Approximate values from a learned model for possibly hypothetical materials (not simulated directly)

When Cd<sub>3</sub>Ca<sub>3</sub>Te<sub>4</sub>O<sub>2</sub> (space group P4/n) is calculated with ML-r²SCAN+rVV10, the bulk modulus B is 44 GPa.